# Predictions of a model fitted to DFT for real and hypothetical materials

When KZnCrF6 [P-31c] is calculated with ML-r2SCAN+U shifted to the HSE06 gap, the Abbe no. is 77.